Estimates, from a fitted model

For each compound: ML-estimated dielectric constant ε_∞; ML-estimated fundamental band gap [eV]; ML-estimated compression modulus [GPa]; ML-estimated volume per atom [Å^3]
La2MnPdO6 6.5, 0.96, 151, 12.4
Al0.6016B0.0384In0.13Ga0.23N 4.59, 4.11, 191, 11.1
Zn2Si 15.8, 0.90, 77, 17.4
Ba3DyNb7O22 4.84, 3.51, 117, 13.6
ZnPr2S4 6.7, 2.55, 68, 23
Ba2Ni2Pr12O22 4.48, 3.10, 125, 14.8
CaGdGaO4 3.70, 5.12, 116, 13.8
Ga0.9B0.1N 5.1, 3.51, 211, 11.0
Pr5Hf3N9 8.4, 1.64, 152, 15.4
Y2ZrO5 (#62) 4.10, 5.08, 151, 13.4
Sr2PO4 3.07, 6.55, 89, 13.8
Sm2MgO4 4.08, 5.15, 139, 13.1
Sc2Bi4Te6Se3 19.4, 0.35, 40.7, 30
CuTiO3 (copper(II) titanate) 4.93, 2.52, 90, 11.0
Cs3Ba4Mn3Ni2F21 2.25, 4.50, 46.1, 16.6
Cs9Fe4F21 2.21, 3.90, 25.4, 20
CsMgF3 (caesium magnesium fluoride) 2.07, 10.45, 44.4, 16.6
ErNbO4 (erbium orthoniobate) (#13) 4.61, 4.82, 172, 12.1
EuI3 5.5, 1.71, 17.0, 40
SbSeSI5 7.8, 1.75, 11.8, 38
Al0.8Ga0.2N 4.32, 5.32, 204, 10.6
BiTeAsSe2 29.8, 0.34, 44.8, 27
RbSc(MoO4)2 3.24, 3.87, 26.5, 17.8
KCl0.97F0.03 2.18, 8.38, 18.4, 31
NaNbSiO5 3.60, 4.13, 88, 12.2
Gd3AlNiS7 6.4, 1.96, 69, 20
Cd0.96Zn0.04O 5.2, 2.53, 147, 12.9
LiTaAl2O6 3.72, 5.32, 166, 9.6
Ca2CuCl0.32Br1.68O2 4.26, 2.08, 47.9, 18.0
Sc4Ni2Cl2O15 3.31, 3.49, 82, 12.4